Estimates for ideal, clean interfaces

At the estimated r2SCAN+rVV10 level, a W2B (101)/hexagonal CdSe (10-10) stack (remark: this method failed a lab check: work of separation) shows a work of separation of 1.79 J/m².

At the estimated r2SCAN+rVV10 level, a Cr2AlC (0001)/InSiTe3 (0001) stack (remark: this method failed a lab check: work of separation) shows a work of separation of 2.28 J/m².